Note: every value here is a machine-learned estimate of the named method's result; none was calculated or measured. Some random noise has been added.

Within estimated HSE06, the neutral complex binding energy for the nearest-neighbour configuration of the Zn interstitial and the Ca_Sc substitutional defect in Sc2O3 (Ia-3) comes to 5.2 eV.
If estimated HSE06 is used for the Pt_i defect immediately neighbouring the Br-on-O substitution in α-Al2O3, the resulting defect-pair binding energy (all species neutral, positive for attraction) is 0.69 eV.
Evaluating the neutral-pair binding energy for an empty Te lattice site and interstitial Zn on neighbouring sites in zinc-blende CdTe with estimated HSE06 gives 1.5 eV.
The estimated HSE06 result for the association energy (energy released on pairing, with all species neutral) of zircon, ZrSiO4 with a vacancy left by a missing Si atom sitting right next to one Zn atom in place of a host Si atom is 3.1 eV.
Within estimated HSE06, the binding energy (cost of moving the two defects far apart, all species neutral) for the nearest-neighbour configuration of a vacancy on the O sublattice and Zn at a site normally held by Hf in HfZrO4 (Pc) comes to 5.81 eV.
The estimated HSE06 value of the binding energy for Sb substituting for S directly beside an extra Mo atom between lattice sites in bulk 2H-MoS2 (remark: all defects neutral) is 1.3 eV.
The estimated HSE06 functional places the neutral binding energy (referenced to the two isolated neutral defects, positive if pairing is favoured) for a pair of adjacent defects in rutile TiO2 comprising one Zr atom in an interstitial position and Al substituting for Ti at 4.20 eV.
The estimated HSE06 value of the binding energy (cost of moving the two defects far apart, all species neutral) for monolayer MoTe2 containing an added Na atom on top of the layer and substitutional Cr on the Te site as nearest neighbours is about 1.4 eV.
In estimated HSE06, the association energy (energy released on pairing, with all species neutral) associated with a pair of adjacent defects in bulk 2H-WSe2 comprising a single S atom replacing Se and a single Ag atom replacing W is about 0.1 eV.
For an interstitial Al atom directly beside the La_Sc substitutional defect in Sc2O3, estimated HSE06 gives the pair binding strength (energy by which the neutral pair lies below its separate neutral constituents) as 0.9 eV.
Method: estimated HSE06; property: neutral complex binding energy; structure: a defect pair in Sc2O3 (Ia-3) with one Ta atom in place of a host Sc atom next to an extra H atom between lattice sites; value: 1.4 eV.
We report the estimated HSE06 defect-pair binding energy for the Si-on-S substitution and a single Cu interstitial in adjacent positions in the WS2 (P63/mmc) lattice (remark: all defects neutral) as about 1.60 eV.
As for a defect pair in monoclinic ZrO2 with Bi substituting for Zr next to one N atom in place of a host O atom, the pair dissociation energy (energy needed to split the neutral pair into isolated neutral defects) with estimated HSE06 comes out at 3.1 eV.
